Learned estimates of DFT results

Calculations on AgZn3BS5 (space group P1, triclinic) with ML-r²SCAN yield a gap slope with pressure of 60 meV/GPa.
Calculations on Y2ScCu4Ge3 (space group P-4m2) with ML-r²SCAN yield a longitudinal sound speed of 5.16 km/s.